PrYO3 (space group Pnma, #62), (120) facet; ML-DFT-r2SCAN; γ_surf 1.30 J/m²